Predictions of a model fitted to DFT for known or invented materials (not first-principles results):

When a crystalline W3Ti gate on a-HfO2 is calculated with ML-r²SCAN (remark: a learned potential made the glass), the W_sep (unrelaxed) is 3.39 J/m^2.
We ran ML-r²SCAN on an AlSb gate on a-SiO2 (remark: a learned potential made the glass) and found that its W_sep (unrelaxed) is 0.77 J/m^2.